Estimates only: a machine-learned model predicted what each named method would give, and no value below is a calculation or measurement. Some random noise has been added.

Checked the estimated HSE interstitial trapping energy for the defect in diamond-cubic Ge (Fd-3m) made by adding an interstitial Na atom to a vacant site bordered by three N in substitutional positions (remark: all defects neutral) and got 3.63 eV.
Density functional theory with estimated r2SCAN+rVV10 puts the relaxed adhesion energy (work per area to split the interface, minimized over which surface keeps the impurity) for the Cu (001)-on-Mo2N (001) interface carrying C at an areal density of 4.4 nm^-2 (remark: this method has passed no lab check, and failed one on pairs that react) at about 2.1 J/m².
With exchange and correlation described by estimated HSE, the E_bind for neutral pair from neutral constituents (positive means attraction) for a Zr interstitial complexed with a substitutional Cr impurity (Zr_i–Cr_Si) in Si-I is 2.21 eV.
The estimated r2SCAN+rVV10 prediction for the relaxed interfacial work of separation of Ga (010) in contact with Y2O3 (110) across an interface containing 0.88 ML of C (remark: this method failed a lab check: a work of adhesion's change between two substrates) is 0.9 J/m².
